Machine-learning estimates, not calculations

Within ML-estimated HSE06, the Y–Se complex (Y$_\text{Hf}$–Se$_\text{O}$) in monoclinic HfO$_2$ (space group #14) (remark: shallow levels aren't counted) is found to have a transition level ε(+5/+3) measured from the VBM of 0.98 eV.